Surrogate-model predictions

compound, method, remark, work of separation W_sep [J/m^2]
I4₁/amd BaCu₂O₂(001) covered by I4/mmm TiGa₃(001), surrogate r2SCAN+rVV10, this method failed a lab check: work of separation, 1.72
I4/m Nb₂₁S₈(110) covered by P4/mmm TiAl(001), surrogate r2SCAN+rVV10, -, 3.95
Pbam Ru₅Si₃(110) covered by Fm3̄m PrH₂(110), surrogate r2SCAN+rVV10, -, 3.04
Fm3̄m CaTe(100) covered by Fm3̄m Ag(100), surrogate r2SCAN+rVV10, this method failed a lab check: work of separation, 0.84
P3₁21 AlPO₄(101̄0) covered by Cmc2₁ Si₂N₂O(100), surrogate r2SCAN+rVV10, -, 2.38
I4/mmm Sr₃Ti₂O₇(001) covered by Pm3̄m Ni₃Si(110), surrogate r2SCAN+rVV10, this method failed a lab check: work of separation, 1.5
Pmc2₁ AlInN₂(100) [wurtzite (11-20)] covered by Pm3̄m RbCaF₃(100), surrogate r2SCAN+rVV10, -, 1.33
F4̄3m InSb(100) covered by Pm3̄n V₃Si(100), surrogate r2SCAN+rVV10, this method failed a lab check: work of separation, 2.64
Pm3̄m LaPb₃(111) covered by Pmn2₁ WTe₂(001), surrogate r2SCAN+rVV10, -, 0.57
Pm3̄m CsPbBr₃(110) covered by Fm3̄m Na₂S(110), surrogate r2SCAN+rVV10, -, 0.47
Fm3̄m NiSi₂(111) covered by P6₃/mmc Zr(101̄0), surrogate r2SCAN+rVV10, -, 3.66
Amm2 KNbO₃(010) covered by P4₂/mnm SnO₂(110), surrogate r2SCAN+rVV10, -, 1.52